| Compound | Symmetry | System | Method | Formation energy of a close antisite pair [eV] |
|---|---|---|---|---|
| K2CuZn2P3 | P63/mmc | Cu and Zn on each other's sites, charge: 0 | ML-r2SCAN | 0.3 |